Estimates, from a fitted model

Columns: ML-estimated band gap [eV]; ML-estimated fusion temperature [kelvins]; ML-estimated ε_∞; ML-estimated static dielectric constant
NdKO2: 5.07, 2100, 3.47, 13.8
InCoO3: 1.48, 1800, 5.7, 15.6
RbCuHfS3: 1.62, 1400, 6.3, 28.6
CsBi2.88La0.12O5: 2.73, 1100, 4.76, 25.2
Al2Ag2Sb2S3Br8: 2.48, 550, 4.62, 11.5
K2Ba3SnS6: 2.94, 1400, 4.25, 10.7
Ba3Nd3Cu6O14: 1.71, 1700, 5.8, 18.0
Rb0.9Cs0.1FeCl3: 3.08, 770, 2.86, 6.7
NaGdSe0.04S1.96: 3.64, 1800, 5.0, 13.4
SnPF9: 7.47, 380, 1.85, 4.30
Al1.19Y0.81Ru2O6.94 (space group #227): 0.65, 1800, 6.8, 15.3
SrCdGe0.75Sb0.25S4: 2.88, 1200, 5.2, 11.5
Bi0.95Sb0.97Se0.05S3.03: 1.32, 910, 12.6, 84
Zr0.85Ti0.15O2: 4.00, 2300, 4.95, 30.6
CaC2Ta2O2: 1.12, 2400, 9.5, 28.8
CdTe0.17Se0.83: 1.52, 1400, 6.5, 10.1
Fe3Rb2(GeS4)2: 1.66, 1200, 4.91, 8.7
Ge0.05Sn0.95S: 1.14, 1000, 13.2, 30.8
WSCl3: 1.65, 590, 4.88, 5.6
Ho3Ba0.5Sn0.9Ge0.1S7: 2.16, 1600, 6.4, 17.4
SrBrI: 5.54, 940, 3.67, 8.9
BaK2Se2: 3.20, 1400, 3.76, 8.5
S0.98Cr0.02F6 (space group #229): 6.84, 130, 1.73, 3.11
RbBa2GaNCl5: 3.81, 970, 3.04, 8.8
Gd0.03Y0.97MnO3: 1.32, 2100, 5.2, 18.1
Ba2As1.74Sb0.26S5: 2.06, 1100, 5.6, 14.0
Sc1.2Dy0.8S3: 1.95, 1700, 7.1, 20.1
KZn3PS6: 3.36, 1100, 4.81, 9.0
Y3Lu2Sc9Pb6O27: 3.66, 1800, 5.1, 40.1
BaGd2Ge3Te7S3: 1.09, 1100, 8.7, 15.4
Ag2IrO3: 0.59, 1200, 10.4, 12.3
Zn0.58Mn2.42O4: 2.03, 1700, 5.0, 12.3